1. MgTiSi$_{3}$O$_{9}$ (P$\bar{1}$): ML-DFT (r2SCAN) ion-clamped dielectric constant (r²SCAN) 3.12
2. amorphous B45W37Ta11Co7: ML-DFT (r2SCAN) (remark: a learned potential made the glass) energy of formation ΔE$_{f}$ -0.07 eV atom⁻¹
3. MgHf6N8 (Fm-3m): ML-DFT (r2SCAN) formation energy from the elements -1.82 eV atom⁻¹
4. Sn(100) on Pd-ended PdCoO2(0001) (delafossite structure): ML-r2SCAN+rVV10 (remark: this method failed a lab check) work of separation W$_{sep}$ 3.64 J/m2
5. Na$_{2}$YScTe$_{4}$(11$\bar{2}$0) surface (P$\bar{3}$m1), from the bulk band edges: ML-r2SCAN+rVV10 ionization energy 4.78 eV
6. CoPd$_{4}$Cu$_{2}$ (Cmmm): ML-DFT (r2SCAN) formation energy from the elements -0.04 eV atom⁻¹
7. Rb$_{2}$Pb$_{3}$I$_{8}$(11$\bar{1}$) surface (C2/m), from the bulk band edges: ML-r2SCAN+rVV10 ionization energy 6.18 eV
8. Ge$_{0.17}$Si$_{0.28}$Se$_{0.22}$S$_{0.33}$ glass: ML-hybrid DFT (HSE06) (remark: a learned potential made the glass) estimated energy gap excluding band tails 2.56 eV